Surrogate-model predictions

Formula; Method; Remark; Work of separation W_sep [J m-2]
SrSi6N8(010) with a rhombohedral Ga2O3(01-12) overlayer; surrogate r²SCAN+rVV10; -; 2.26
GaGeTe(0001) with a RuB2(110) overlayer; surrogate r²SCAN+rVV10; this method failed a lab check: work of separation; 0.5
CuPd(110)/C-terminated Ti3AlC(111) (antiperovskite type) stack; surrogate r²SCAN+rVV10; this method has passed no lab check, and failed one on pairs that react; 3.82
LaPd3(100) with a Zr2Si(101) overlayer; surrogate r²SCAN+rVV10; -; 3.88
ScS(100) with a WSi2(001) overlayer; surrogate r²SCAN+rVV10; -; 1.87
TiAl(101)/Y2Si2O7(110) (thortveitite type) stack; surrogate r²SCAN+rVV10; this method failed a lab check: a work of adhesion's change between two substrates; 1.2
Si3Ge(110) [diamond structure (100)] with a NdCd(100) overlayer; surrogate r²SCAN+rVV10; this method failed a lab check: work of separation; 3.31
Co(0001) on Ru-ended RuSi(111) (caesium chloride structure); surrogate r²SCAN+rVV10; this method has passed no lab check, and failed one on pairs that react; 3.61